| Crystal | Functional | Remark | Hole barrier from the first layer into the second [eV] |
|---|---|---|---|
| In0.25Al0.6875Ga0.0625As0.75P0.25/In0.75Al0.25P on GaAs(001) | ML-HSE06 with spin–orbit coupling | this method failed a lab check | 0.12 |
| Al$_x$Ga$_{1-x}$P (x = 0.5)/AlP heterostructure, coherently strained to (001)-oriented Al$_{0.125}$Ga$_{0.875}$P | ML-HSE06 with spin–orbit coupling | this method failed a lab check | 0.30 |
| In$_x$Ga$_{1-x}$As (x = 0.875)/Al$_x$Ga$_{1-x}$Sb (x = 0.25) heterostructure, coherently strained to (110)-oriented In$_{0.3125}$Ga$_{0.6875}$As | ML-HSE06 with spin–orbit coupling | this method failed a lab check | -0.66 |
| In$_{0.125}$Al$_{0.625}$Ga$_{0.25}$N/Al$_x$Ga$_{1-x}$N (x = 0.3125) heterostructure, coherently strained to (0001)-oriented GaN | ML-HSE06 with spin–orbit coupling | this method failed a lab check | -0.07 |
| In$_x$Ga$_{1-x}$P (x = 0.25)/GaP heterostructure, coherently strained to (110)-oriented InP | ML-HSE06 with spin–orbit coupling | this method failed a lab check | -0.08 |
| ZnSe/Hg0.375Zn0.625S0.5Se0.5 on GaAs(001) | ML-HSE06 with spin–orbit coupling | this method failed a lab check | -0.01 |
| In$_x$Ga$_{1-x}$P (x = 0.5625)/Al$_x$Ga$_{1-x}$As (x = 0.875) heterostructure, coherently strained to (110)-oriented AlAs | ML-HSE06 with spin–orbit coupling | this method failed a lab check | 0.05 |
| ZnS$_{1-x}$Se$_x$ (x = 0.9375)/Al$_{0.75}$Ga$_{0.25}$As$_{0.5}$Sb$_{0.5}$ heterostructure, coherently strained to (001)-oriented InP | ML-HSE06 with spin–orbit coupling | this method failed a lab check | -0.91 |